This document contains no calculations or measurements, only machine-learned estimates of what each named method would give. Some random noise has been added.

If you need the relaxed work of separation for a layer of Cu(001) on a substrate of V-terminated V<sub>2</sub>AlC(0001) with C at an areal density of 5.0 nm^-2 sandwiched between them (remark: not checked against measurements), ML-predicted DFT (r2SCAN) gives 3.8 J m-2.
Evaluating the separation energy per unit area (after relaxation, impurity kept on the side that minimizes the energy) for Au(111) on YOF(0001) with 12.1 atoms of Cl per square nanometre where the two meet (remark: this method failed a lab check: a work of adhesion's change between two substrates) with ML-predicted r2SCAN+rVV10 gives about 0.5 J m-2.
Our ML-predicted r2SCAN+rVV10 estimate of the film-substrate work of separation (including relaxation, with the impurity remaining on the surface where it is more stable) for a film of Au(111) on Ti-terminated PbTiO<sub>3</sub>(100) with Mg at a coverage of 1/3 ML at the interface (remark: this method failed a lab check: a work of adhesion's change between two substrates) is 2.2 J m-2.
If you need the relaxed separation work (lower of the values for leaving the impurity on the film or on the substrate) for the Bi(0001)/HfSi<sub>2</sub>(111) boundary decorated with H at a dose of 9.6e14 cm^-2 (remark: this method has passed no lab check, and failed one on pairs that react), ML-predicted r2SCAN+rVV10 gives about 0.5 J m-2.
ML-predicted r2SCAN+rVV10 predicts the relaxed separation work for the interface between Rh(111) and VN(001) containing 3.3 H atoms per square nanometre (remark: this method has passed no lab check, and failed one on pairs that react) to be 2.2 J m-2.
Checked the ML-predicted DFT (r2SCAN) work of separation (relaxed, with the impurity staying on whichever surface gives the lower energy) for W(110) on RhSi(001) with 1.3e15 H atoms per square centimetre between them (remark: not checked against measurements) and got 1.6 J m-2.
As for a layer of Ag(111) on a substrate of Sr-terminated SrHfO<sub>3</sub>(010) with a sheet density of 2.0e14 Ti atoms per cm² sandwiched between them (remark: not checked against measurements), the separation energy per unit area (after relaxation, impurity kept on the side that minimizes the energy) with ML-predicted DFT (r2SCAN) comes out at 1.1 J m-2.
The interfacial work of separation obtained with ML-predicted r2SCAN+rVV10 for a layer of Cu(001) on a substrate of Ta<sub>3</sub>N<sub>5</sub>(110) with a sheet density of 6.2e14 S atoms per cm² sandwiched between them (remark: this method failed its lab check) is 0.7 J m-2.
The ML-predicted DFT (r2SCAN) functional places the relaxed separation work for the interface between Rh(001) and tetragonal zirconia-structured HfO<sub>2</sub>(101) containing H at an areal density of 5.9 nm^-2 (remark: not checked against measurements) at 0.59 J m-2.
ML-predicted r2SCAN+rVV10 relaxed work of separation for Sb(0001) on Mo-terminated Mo<sub>3</sub>Si(001) with 1.50 ML of O where the two meet (remark: this method has passed no lab check, and failed one on pairs that react): 0.8 J m-2.
Note that the ML-predicted r2SCAN+rVV10 relaxed interfacial work of separation for Pb(111) on Ta-terminated Ta<sub>2</sub>AlC(0001) with 3/4 ML of H between them (remark: this method has passed no lab check, and failed one on pairs that react) is about 1.69 J m-2.
